Neither calculated nor measured, every value below is a machine-learned model's estimate of what the named method would find. Some random noise has been added.

The ML-HSE06 prediction for the pair dissociation energy (energy needed to split the neutral pair into isolated neutral defects) of the 1NN complex of N substituting for O with vanadium at a site normally held by Be in wurtzite BeO is 7.5 eV.
The table lists the ML-HSE06 pair binding strength (energy by which the neutral pair lies below its separate neutral constituents) for the nearest-neighbour configuration of Ag at a site normally held by Sn and an interstitial Ta atom in rutile SnO2 as 7.5 eV.
This section concerns Cr on the Si sublattice with Sr substituting for Si as its nearest neighbour in Si2N2O (Cmc21), whose pair binding strength (energy by which the neutral pair lies below its separate neutral constituents) in ML-HSE06 is 1.8 eV.
ML-HSE06 | HfZrO4 (Pc) containing one Se atom in place of a host O atom and a single N atom replacing O as nearest neighbours (remark: all defects neutral) | pair binding energy | 0.6 eV
For Ag at a site normally held by Ga in the first coordination shell of O substituting for As in zinc-blende GaAs (remark: all defects neutral), the pairwise binding energy expected from ML-HSE06 is 1.96 eV.
The pair binding energy (energy of the isolated neutral defects minus that of the neutral pair) that ML-HSE06 assigns to the nearest-neighbour configuration of Pt at a site normally held by Mo and the W adatom in monolayer MoSe2 is about 3.4 eV.
With the ML-HSE06 functional, the pair binding energy for a pair of adjacent defects in BAs (F-43m) comprising interstitial Zn and the W_B substitutional defect (remark: all defects neutral) works out to 3.2 eV.
According to ML-HSE06, the pair binding energy for a complex of a single Zn interstitial and the B_Ga substitutional defect at nearest-neighbour separation in zinc-blende GaSb (remark: all defects neutral) equals about 0.46 eV.
The ML-HSE06 result for the pair binding energy (energy of the isolated neutral defects minus that of the neutral pair) of the Mg_Ga substitutional defect in the first coordination shell of a single Y atom replacing Ga in Ga2O3 is about 1.10 eV.
The ML-HSE06 value of the neutral-pair binding energy (positive when the pair is more stable than its separate neutral parts) for Si substituting for N immediately neighbouring Al substituting for B in bulk hexagonal BN is 0.4 eV.
[ML-HSE06] The defect-pair binding energy for monolayer MoS2 containing substitutional H on the S site and an added C atom on top of the layer as nearest neighbours (remark: all defects neutral) is 2.87 eV.
The short answer is that the ML-HSE06 neutral-pair binding energy for the 1NN complex of an adsorbed Co atom with the V_S defect in monolayer WS2 is 2.61 eV.
